Neural-network predictions for materials that may not exist (not simulated directly)

Within ML-r²SCAN, β-Ga2O3(100) contacted by Ti2Pd3 is found to have an interface energy per unit area of -1.7 J/m². the (221) Ca3Sn surface (space group Pm-3m) was studied in ML-r²SCAN, where its WF equals 2.7 eV.